Machine-learning estimates, not calculations

[surrogate r2SCAN+rVV10] BN(0001) (P63/mmc)/Na4OI2(001) (I4/mmm): ideal work of separation (W_sep) = 0.2 J/m²
[surrogate r2SCAN+rVV10] MgB2(0001) (P6/mmm)/SrPd5(0001) (P6/mmm): ideal work of separation (W_sep) = 4.1 J/m²
[surrogate r2SCAN+rVV10] NiSi2(111) (Fm-3m)/GaPO4(0001) (P3121) (remark: this method failed a lab check: work of separation): ideal work of separation (W_sep) = 1.5 J/m²
[surrogate r2SCAN+rVV10] MoTe2(0001) (P63/mmc)/ZnAl2S4(111) (Fd-3m): ideal work of separation (W_sep) = 0.6 J/m²
[surrogate r2SCAN+rVV10] CaZrO3(001) (Pnma)/NaCl(100) (Fm-3m): ideal work of separation (W_sep) = 0.5 J/m²
[surrogate r2SCAN+rVV10] ScF3(110) (Pm-3m)/PbTiO3(210) (P4mm): ideal work of separation (W_sep) = 0.9 J/m²
[surrogate r2SCAN+rVV10] P4/mmm NbIr(101) on Fm-3m LiF(100) (remark: this method failed a lab check: work of separation): ideal work of separation (W_sep) = 0.8 J/m²
[surrogate r2SCAN+rVV10] Ti8C5(01-12) (R-3m)/ScAl3(100) (Pm-3m): ideal work of separation (W_sep) = 2.4 J/m²
[surrogate r2SCAN+rVV10] Al(001)/X1 oxyorthosilicate-type La2SiO5(−101) (remark: this method failed a lab check: a work of adhesion's change between two substrates): separation work = 0.9 J/m²
[surrogate r2SCAN+rVV10] P4/nmm CaHCl(001) on C2/c Bi2Se3O10(110): ideal work of separation (W_sep) = 0.3 J/m²
[surrogate r2SCAN+rVV10] Rh(110) (Fm-3m)/Cu2SnS3(010) (Cc) (remark: this method failed a lab check: work of separation): ideal work of separation (W_sep) = 3.1 J/m²
[surrogate r2SCAN+rVV10] P63/mmc TiSe(10-10) on I-42d CaGeN2(001) (remark: this method failed a lab check: work of separation): ideal work of separation (W_sep) = 1.6 J/m²
[surrogate r2SCAN+rVV10] K(110) (Im-3m)/Nb3Te4(10-10) (P63/m): ideal work of separation (W_sep) = 0.8 J/m²
[surrogate r2SCAN+rVV10] HfC(100) (Fm-3m)/BaGeF6(10-10) (R-3m) (remark: this method failed a lab check: work of separation): ideal work of separation (W_sep) = 0.9 J/m²
[surrogate r2SCAN+rVV10] TaC(100) (Fm-3m)/Hf5Te4(100) (I4/m): ideal work of separation (W_sep) = 0.7 J/m²
[surrogate r2SCAN+rVV10] P-3m1 AgScSe2(10-12) on I4/mmm Sr3Ti2O7(001): ideal work of separation (W_sep) = 1 J/m²
[surrogate r2SCAN+rVV10] P4/mmm TiAl(101) on Pnma TiSi(001): ideal work of separation (W_sep) = 3.1 J/m²
[surrogate r2SCAN+rVV10] P4/mbm Mo3B2(201) on P21/m TaSe3(001): ideal work of separation (W_sep) = 1.7 J/m²
[surrogate r2SCAN+rVV10] Hf(0001)/lithium niobate-type LiTaO3(11−20) (remark: this method failed a lab check: a work of adhesion's change between two substrates): separation work = 2.7 J/m²
[surrogate r2SCAN+rVV10] Fd-3m PrPt2(100) on P4/nmm LaOF(001) (remark: this method failed a lab check: work of separation): ideal work of separation (W_sep) = 1.3 J/m²
[surrogate r2SCAN+rVV10] P6/mmm CoSn(10-10) on I4/mcm Ni2B(101): ideal work of separation (W_sep) = 3.5 J/m²
[surrogate r2SCAN+rVV10] Ge2As2Te5(0001) (P-3m1)/Bi2Te2S(0001) (R-3m): ideal work of separation (W_sep) = 0.3 J/m²
[surrogate r2SCAN+rVV10] BaPd(111) (Cmcm)/ScAs(100) (Fm-3m): ideal work of separation (W_sep) = 1.1 J/m²
[surrogate r2SCAN+rVV10] RuAl(110)/orthorhombic perovskite-type LaGaO3(010) (remark: this method failed a lab check: a work of adhesion's change between two substrates): separation work = 2.4 J/m²